Q: What does ML-r2SCAN give for Zr3Rh2 in #139?
A: The ρ × λ (best axis) is 9.2 ×10⁻¹⁶ Ω m².

Q: What does ML-r2SCAN+rVV10 give for YLa4Se5 in #139?
A: The ρ × λ (best axis) is 13.1 ×10⁻¹⁶ Ω m².

Task: estimate the ML-r2SCAN result for vanadium-gallium in #11.
Answer: ρ × λ (best axis) 19.1 ×10⁻¹⁶ Ω m²

Q: What does ML-r2SCAN give for Ni3ZnLa2Ge in #63?
A: The ρ × λ (best axis) is 15.6 ×10⁻¹⁶ Ω m².